{"compound": "Cr(AsO₃)₂", "space_group": "P2₁/c", "method": "ML-r²SCAN shifted to the HSE06 gap", "estimated absorption onset energy minus bandgap [eV]": 0.094}
{"compound": "Ca4Ge6SN12", "space_group": "I-43m", "system": "at 300 K", "method": "ML-r2SCAN", "percentage contribution of four-phonon processes to the scattering of heat-carrying phonons": 12.1}
{"compound": "Sc₃Hf₄Ta", "space_group": "F4̄3m", "method": "ML-r2SCAN", "imaginary part of the dielectric function at 633 nm": 16.0}
{"compound": "ZrCu5Pd2", "space_group": "P4/mmm", "method": "ML-r2SCAN", "root mean square (RMS) electron velocity on the Fermi surface [×10⁵ m/s]": 4.89}
{"compound": "AgNaCdF4", "space_group": "I4mm", "method": "ML-r²SCAN shifted to the HSE06 gap", "linear absorption coefficient (direct transitions, 589 nm) [per μm]": 0.0}
{"compound": "ZrTi₂Ga", "space_group": "P2/m", "method": "ML-r2SCAN", "resistivity–mean free path product along the worst axis [×10⁻¹⁶ Ω m²]": 35.7}
{"compound": "RbOs₂O₆", "space_group": "Fd3̄m", "method": "ML-r2SCAN", "450 nm reflectance [%]": 18.0}
{"compound": "BaIrZn₂Au", "space_group": "P4/mmm", "method": "ML-r2SCAN", "interband part of Im ε(ω) at a photon energy of 0.75 eV": 3.01}
{"compound": "CdSr₄S₅", "space_group": "Immm", "method": "ML-r²SCAN+rVV10 and r²SCAN", "average LO phonon energy [meV]": 31.8}
{"compound": "Ba₄Ca₃CuRu₄O₁₆", "space_group": "P4̄2m", "method": "ML-r2SCAN", "charge-current spin polarization P_j [%]": -87}
{"compound": "Pr2Cu3Sb4S12", "space_group": "P-1", "method": "ML-r2SCAN", "remark": "4f levels left out", "slope of E_g versus pressure [meV/GPa]": -42}
{"compound": "Ho2CdTe4", "space_group": "P21/m", "method": "ML-r²SCAN+rVV10 shifted to the HSE06 gap", "ideal solar cell efficiency for a 0.5 μm thick absorber with direct absorption only [%]": 16.9}